A fitted model's guesses for possibly hypothetical materials:

ML-r2SCAN+rVV10 run on film of AlP(110) [F-43m] on BiI₃(0001) [R-3] (remark: this method failed a lab check) finished: work of separation = 0.23 J/m^2
ML-r2SCAN+rVV10 run on film of BaMg₂Bi₂(0001) [P-3m1] on LiNbO₂(0001) [P6₃/mmc] (remark: this method failed a lab check) finished: work of separation = 1.10 J/m^2